Learned estimates of DFT results for real and hypothetical materials:

Compound & Method & Unrelaxed work of separation [J/m²] \\
\hline
TiN(100)–monolayer Bi$_{2}$Te$_{3}$ interface & ML-r²SCAN+rVV10 & 0.65 \\